Predictions of a model fitted to DFT (not calculations):

Calculations on RhCr₂V₃ in P4/mmm with ML-r2SCAN yield a formation energy from the elements of -0.2 eV per atom.